Surrogate-model predictions

Silver diffusing interstitially in hafnium(IV) oxide (HfO2) [Pca21] (polar orthorhombic, doubly positive) was studied in ML-predicted r2SCAN meta-GGA, where its migration barrier equals 1.83 eV.